Predictions of a model fitted to DFT for real and hypothetical materials (not first-principles results).

In₂SiS [I-42d, #122]; ML-r²SCAN+rVV10; phonon contribution to the Helmholtz free energy (T = 50 K) 33.8 meV per atom